# Values estimated by a neural network for possibly hypothetical materials (not calculations)

When amorphous S-Sb-Te (31 at.% Sb and 17 at.% Te, balance S) is calculated with ML-r2SCAN+rVV10 (remark: a learned potential made the glass), the formation energy is -0.10 eV/atom. When amorphous Zr59Y41 oxide is calculated with ML-r2SCAN+rVV10 (remark: a learned potential made the glass), the formation energy is -3.75 eV/atom. When amorphous Bi oxynitride with 50% N is calculated with ML-r2SCAN+rVV10 (remark: a learned potential made the glass), the formation energy is -0.57 eV/atom. When amorphous As48Y25S27 is calculated with ML-r2SCAN+rVV10 (remark: a learned potential made the glass), the formation energy is -1.03 eV/atom. We ran ML-DFT-r2SCAN on amorphous Fe-Ta-B (25 at.% Ta and 19 at.% B, balance Fe) (remark: a learned potential made the glass) and found that its formation energy is 0.01 eV/atom. We ran ML-r2SCAN+rVV10 on amorphous Si47Al45Zr8 oxide (remark: a learned potential made the glass) and found that its formation energy is -3.09 eV/atom. When amorphous tin aluminum silicon oxide (Sn0.69Al0.18Si0.13O1.91) is calculated with ML-r2SCAN+rVV10 (remark: a learned potential made the glass), the formation energy is -2.10 eV/atom. We ran ML-r2SCAN+rVV10 on amorphous titanium aluminum silicon phosphorus oxide (Ti0.3Al0.25Si0.23P0.22O1.985) (remark: a learned potential made the glass) and found that its formation energy is -2.99 eV/atom. When amorphous Si40Sn27B20Mo13 oxide is calculated with ML-r2SCAN+rVV10 (remark: a learned potential made the glass), the formation energy is -2.43 eV/atom. We ran ML-r2SCAN+rVV10 on amorphous lanthanum hafnium silicon oxide (La0.6Hf0.28Si0.12O1.7) (remark: a learned potential made the glass) and found that its formation energy is -3.68 eV/atom. When amorphous As-Te-Sn-Sb (19 at.% Te, 10 at.% Sn and 3 at.% Sb, balance As) is calculated with ML-r2SCAN+rVV10 (remark: a learned potential made the glass), the formation energy is 0.09 eV/atom. We ran ML-r2SCAN+rVV10 on amorphous aluminum niobium hafnium oxide (Al0.78Nb0.12Hf0.1O1.67) (remark: a learned potential made the glass) and found that its formation energy is -3.23 eV/atom. We ran ML-r2SCAN+rVV10 on amorphous tantalum zirconium yttrium oxide (Ta0.47Zr0.4Y0.13O2.17) (remark: a learned potential made the glass) and found that its formation energy is -3.39 eV/atom. We ran ML-r2SCAN+rVV10 on amorphous Y52Te48 oxynitride with 54% N (remark: a learned potential made the glass) and found that its formation energy is -1.66 eV/atom. We ran ML-DFT-r2SCAN on amorphous Ti-Si-W (16 at.% Si and 7 at.% W, balance Ti) (remark: a learned potential made the glass) and found that its formation energy is -0.17 eV/atom. We ran ML-DFT-r2SCAN on amorphous Ta3Mo2 (remark: a learned potential made the glass) and found that its formation energy is 0.19 eV/atom. When amorphous AlZrON (37.6 at.% Al, 6.6 at.% Zr, 27.9 at.% O and 27.9 at.% N) is calculated with ML-r2SCAN+rVV10 (remark: a learned potential made the glass), the formation energy is -2.28 eV/atom. When amorphous Te-Sb-Pb (25 at.% Sb and 22 at.% Pb, balance Te) is calculated with ML-r2SCAN+rVV10 (remark: a learned potential made the glass), the formation energy is -0.10 eV/atom. We ran ML-r2SCAN+rVV10 on amorphous zirconium tantalum oxide (Zr0.73Ta0.27O2.135) (remark: a learned potential made the glass) and found that its formation energy is -3.48 eV/atom. When amorphous Ge-Sb-Te-Zr (30 at.% Sb, 24 at.% Te and 9 at.% Zr, balance Ge) is calculated with ML-r2SCAN+rVV10 (remark: a learned potential made the glass), the formation energy is -0.02 eV/atom. When amorphous CaBC8 (mass density 2.909 g cm⁻³) is calculated with ML-r2SCAN+rVV10 (remark: a learned potential made the glass), the formation energy is 0.40 eV/atom. We ran ML-DFT-r2SCAN on amorphous Zr7Cu3 (remark: a learned potential made the glass) and found that its formation energy is 0.01 eV/atom. We ran ML-r2SCAN+rVV10 on amorphous Sn52Ga37Mg11 oxide (remark: a learned potential made the glass) and found that its formation energy is -1.93 eV/atom. We ran ML-r2SCAN+rVV10 on amorphous Ni69Si31 oxide (remark: a learned potential made the glass) and found that its formation energy is -2.16 eV/atom.